Estimates for ideal, clean interfaces

{"formula": "β-Ta2N(10-10) on cubic VH2(110)", "xc": "ML-estimated r2SCAN+rVV10", "work of separation [J/m²]": 3.82}
{"formula": "CrSi2-type NbGe2(0001) on cubic GaSb(110)", "xc": "ML-estimated r2SCAN+rVV10", "remark": "this method failed a lab check: work of separation", "work of separation [J/m²]": 1.35}
{"formula": "Pmn21 TaIrTe4(001) on P63/mmc Sm(0001)", "xc": "ML-estimated r2SCAN+rVV10", "work of separation [J/m²]": 1.82}
{"formula": "CsCl-type PrMg(100) on tetragonal Cu2S(101)", "xc": "ML-estimated r2SCAN+rVV10", "remark": "this method failed a lab check: work of separation", "work of separation [J/m²]": 2.43}